These calculated values have been blurred a little, so none is exact

Q: What does approximate HSE give for the Sc_{Al}–Mg_{Al} complex in w-AlN?
A: The trap level Et − Ev (0/1−) is 0.87 eV.

Q: What does approximate r²SCAN give for Ni migration by the interstitial mechanism in GeO2 (P3121) (α-quartz, charge +1, unpaired electrons: 1)?
A: The [0 0 1] migration barrier is 0.42 eV.